compound	space group	system	functional	remark	result
orthorhombic La6Sn2STe3	Cmme	-	ML-r2SCAN+rVV10	-	spin-orbit-corrected formation energy per atom -1.64 eV/atom
orthorhombic Mg3Au8Al3	Immm	-	ML-DFT-r2SCAN	-	interband contribution to ε_2 at 1 eV 53.7
monoclinic Ca3HfZr2N6	C2/m	H_i	ML-DFT-HSE06	further charges may be stable	(0/+1) charge transition level below the CBM 0.00 eV
rhombohedral CoGeF6	R-3	-	ML-r2SCAN+U and HSE06	-	wavenumber of the highest-lying longitudinal polar phonon 694 cm^-1
cubic Rb2NiPuO6	Fm-3m	-	ML-r2SCAN shifted to the HSE06 gap	-	photovoltaic efficiency limit of a 0.5 μm film from direct optical transitions 23.6 %
orthorhombic Y2HgS4	Pnma	-	ML-DFT-r2SCAN	-	bandgap pressure coefficient α_P -12 meV/GPa
monoclinic Na3Fe(BO3)2	P21/c	-	ML-r2SCAN+U shifted to the HSE06 gap	-	predicted onset–gap separation (E_onset − E_gap) 0.061 eV
Tl2HgSiSe4	I-42m	-	ML-r2SCAN+rVV10 shifted to the HSE06 gap	-	birefringence at a wavelength of 589 nm 0.33
orthorhombic La3PdO	Pnma	-	ML-DFT-r2SCAN	-	interband contribution to ε_2 at 5 eV 6.14
monoclinic Ca3Ag8In3	C2/m	-	ML-DFT-r2SCAN	-	⟨ε_2^inter⟩ (800–2500 nm) 48.9
rhombohedral Ca2Y8Te4As3N2	R-3m	-	ML-r2SCAN+rVV10	-	solar absorptance of an opaque sample 65.2 %
monoclinic Pd6PtBi2	C2/m	-	ML-DFT-r2SCAN	-	⟨ε_2^inter⟩ (800–2500 nm) 48.2
tetragonal BaAg2Bi2	I4/mmm	-	ML-DFT-r2SCAN	-	C66 11.5 GPa
monoclinic CuMoO3F2	P21/m	-	ML-r2SCAN shifted to the HSE06 gap	-	n at 589 nm 2.04
trigonal Na2RuBr6	P-31m	-	ML-r2SCAN+rVV10 shifted to the HSE06 gap	-	V_d 7.1
cubic CaYScIn	F-43m	-	ML-DFT-r2SCAN	-	C44 42.6 GPa
Ag6SnMoO8	P63mc	-	ML-DFT-r2SCAN	-	band gap E_g neglecting spin-orbit coupling (r2SCAN) 0.65 eV
rhombohedral Al2Ti5N3	R-3m	-	ML-DFT-r2SCAN	-	Debye temperature θ_D 777 K
Ca2Y2Hf3FeSe12	P-1	-	ML-DFT-r2SCAN	-	crystal density 5.67 g/cm3
tetragonal Ca4SbSe3	I4/mmm	-	ML-r2SCAN+rVV10	-	Poisson's coefficient ν 0.254
tetragonal Y10SbTe4AsSe4	P4mm	-	ML-r2SCAN+rVV10	-	reflectance at 550 nm 16.8 %
cubic PbSe(110)/monoclinic AlNbO4(110) interface	-	-	ML-r2SCAN+rVV10	-	shortest interfacial contact distance 2.48 Å
monoclinic Rb2Tl2MnF6	C2/m	-	ML-r2SCAN+rVV10 shifted to the HSE06 gap	-	direct contribution to the absorption coefficient at 589 nm 0.0 per μm
trigonal CeZnTeO6	P321	temperature: 300 K	ML-DFT-r2SCAN	-	phonon frequency below which 50% of the heat is carried 51.4 cm^-1
monoclinic CaAu2(WO4)4	C2/m	-	ML-DFT-r2SCAN	-	B/G 2.12
monoclinic AgCuF5	C2/c	-	ML-DFT-r2SCAN	-	cohesive energy per atom 3.10 eV/atom
Nb(110) coating on Si-terminated Mo5Si3(110) (W5Si3 structure)	-	-	ML-r2SCAN+rVV10	-	separation between the metal and substrate slabs 1.77 Å
orthorhombic SrB4S7	Pmn21	-	ML-r2SCAN+SOC	-	CB spin splitting 0.1 meV
monoclinic C16H17N5O2	Cc	-	ML-r2SCAN+rVV10 shifted to the HSE06 gap	-	birefringence at a wavelength of 589 nm 0.38
tetragonal HfNbIn4	I-42d	-	ML-DFT-r2SCAN	-	vibrational zero-point energy 23.0 meV/atom
tetragonal La5S4	I4/m	-	ML-DFT-r2SCAN	-	DOS at the Fermi level 0.72 per eV per atom
monoclinic Ba2Ge3S8	C2/m	-	ML-r2SCAN+rVV10	-	mass-specific isochoric heat capacity at 298 K 0.395 kJ/(kg K)